Throughout this document, values are a machine-learned model's estimates of what the named functional would produce, not calculations or measurements. Some random noise has been added.

Estimated HSE06 puts the binding energy for Ba at a site normally held by B directly beside the Cu_B substitutional defect in BAs (F-43m) (remark: all defects neutral) at 1.52 eV.
Next is Se at a site normally held by O directly beside Fe at an interstitial site in rutile TiO2, where estimated HSE06 puts the neutral-pair binding energy at about -0.23 eV.
Estimated HSE06 defect binding energy (pair and separate parts all uncharged, positive means bound) for an interstitial C atom as a nearest neighbour of the B-on-In substitution in InP: 2.3 eV.
For the GaP2V cluster in Si (Fd-3m), the full dissociation energy (cost of separating the cluster into a vacancy and individual dopants, all neutral) expected from estimated HSE06 is 4.55 eV.
As for interstitial Ag and substitutional S on the Te site side by side in CdTe (F-43m) (remark: all defects neutral), the pair binding energy with estimated HSE06 comes out at about 0.0 eV.
Going by estimated r2SCAN, the energy of segregation (dopant at the optimal interface site minus dopant in the semiconductor) for substitutional Bi on the Si site at the junction of V3Ge and Si(110) (remark: an idealized interface) should be -1.2 eV.
We report the estimated HSE06 overall binding energy for the ZnBi3V cluster in germanium (remark: all defects neutral) as about 5.7 eV.
